Properties predicted by machine learning for real and hypothetical materials (not first-principles results):

When AlInCd3Se6 [C2/c, no. 15] is calculated with ML-HSE06, the predicted band gap Eg is 1.8 eV.
We ran ML-r2SCAN+U on a neutral vacant Ba site (Va_{Ba}) in WCoBa2O6 [P-1, no. 2] (Ba-rich growth conditions) and found that its E_f is 7.9 eV.
When Ti (10-11)/single-layer MoS2 is calculated with ML-r2SCAN+rVV10, the ideal work of separation (unrelaxed) is 3.9 J/m^2.
We ran ML-r²SCAN on Rh2Sc [Fd-3m, no. 227] and found that its electrical resistivity at 300 K is 34 micro-ohm cm.
When KNdW2O8 [C2/m] is calculated with ML-r²SCAN, the optical permittivity ε_opt is 3.9.
When amorphous Y2O3-doped GeO2 (15.6 mol% Y2O3) is calculated with ML-r²SCAN (remark: a learned potential made the glass), the per-atom formation energy is -2.5 eV per atom.
We ran ML-r2SCAN+rVV10 on C16H10O4 [P21/c, no. 14] and found that its ΔHf is -0.2 eV per atom.
When ordered ZnSe0.25Te0.75 [P-43m, no. 215] is calculated with ML-HSE06, the optical permittivity ε_opt is 7.1.